These calculated values have been blurred a little, so none is exact

With approximate HSE06, we obtain for the +2 state of the interstitial Ta atom in GeO2 (α-quartz, unpaired electrons: 1) (remark: In r2SCAN a form with the displaced host atom further from the guest, or the host further rearranged, lies up to 0.3 eV below the lowest compact form) a long-range migration barrier (along [0 0 1]) of 1.48 eV.